Machine-learning estimates, not calculations

At the ML-predicted r2SCAN+rVV10 level, the rock salt-type BaO(110)–CuAu(101) interface (remark: this method failed a lab check: a work of adhesion's change between two substrates) shows an ideal work of separation of 1 J m-2.

According to ML-predicted r2SCAN+rVV10, CrB4(101) on top of YRh2(100) has an ideal work of separation of 3.9 J m-2.

According to ML-predicted r2SCAN+rVV10, Fd-3m Ge(111) on Pnma GdAlO3(001) has an ideal work of separation of 0.8 J m-2.

At the ML-predicted r2SCAN+rVV10 level, Fm-3m InTe(100) on P63/mmc Hf(0001) shows an ideal work of separation of 2.2 J m-2.

According to ML-predicted r2SCAN+rVV10, Pt3Si(11-1) on top of cubic GaN(111)A (remark: this method failed a lab check: work of separation) has an ideal work of separation of 3.5 J m-2.

According to ML-predicted r2SCAN+rVV10, NbAs(103) on top of RbCl(100) (remark: this method failed a lab check: work of separation) has an ideal work of separation of 0.4 J m-2.

According to ML-predicted r2SCAN+rVV10, NiAl(110) on top of BiSe2(100) (remark: this method failed a lab check: work of separation) has an ideal work of separation of 1.5 J m-2.

At the ML-predicted r2SCAN+rVV10 level, TiSi2(001) [Fddd] on top of ZrMo2(111) shows an ideal work of separation of 4.7 J m-2.

According to ML-predicted r2SCAN+rVV10, R-3m MoB2(01-12) on C2/m NbTe2(10-1) has an ideal work of separation of 1.4 J m-2.

According to ML-predicted r2SCAN+rVV10, Ta2N(0001) on top of Sr2PdO3(001) (remark: this method failed a lab check: work of separation) has an ideal work of separation of 2.1 J m-2.

At the ML-predicted r2SCAN+rVV10 level, ScAuSn(110) on top of RbO(011) shows an ideal work of separation of 0.6 J m-2.

At the ML-predicted r2SCAN+rVV10 level, Rb2Se3(010) on top of LaRhO3(100) shows an ideal work of separation of 0.7 J m-2.

According to ML-predicted r2SCAN+rVV10, Nb5B6(010) on top of Mg(0001) has an ideal work of separation of 2.8 J m-2.

According to ML-predicted r2SCAN+rVV10, Ti2O(01-11) on top of HoTl(110) has an ideal work of separation of 2.4 J m-2.

At the ML-predicted r2SCAN+rVV10 level, InP(100) on top of Ba2PbO4(001) shows an ideal work of separation of 1 J m-2.

According to ML-predicted r2SCAN+rVV10, BaBr2(100) on top of Ca2V2O7(100) has an ideal work of separation of 0.7 J m-2.

At the ML-predicted r2SCAN+rVV10 level, CoSn(20-21) on top of Cr2AlC(0001) shows an ideal work of separation of 4 J m-2.

According to ML-predicted r2SCAN+rVV10, Pbca ZnAs(010) on Cmc21 BaZnF4(110) has an ideal work of separation of 0.6 J m-2.

According to ML-predicted r2SCAN+rVV10, Ca(110) on top of SiS2(100) (remark: this method failed a lab check: work of separation) has an ideal work of separation of 0.5 J m-2.

According to ML-predicted r2SCAN+rVV10, P4/mmm MnIr(101) on R-3m B6O(0001) (remark: this method failed a lab check: work of separation) has an ideal work of separation of 3.8 J m-2.

According to ML-predicted r2SCAN+rVV10, SrCO3(001) on top of NiPS3(001) has an ideal work of separation of 0.4 J m-2.

At the ML-predicted r2SCAN+rVV10 level, F-43m BeTe(110) on P4/nmm CaHBr(001) shows an ideal work of separation of 0.2 J m-2.

At the ML-predicted r2SCAN+rVV10 level, P63/mmc Hf(10-11) on Pm-3m ScPd3(100) shows an ideal work of separation of 4.7 J m-2.

At the ML-predicted r2SCAN+rVV10 level, TiIr3(110) on top of NiSi2(110) shows an ideal work of separation of 4.8 J m-2.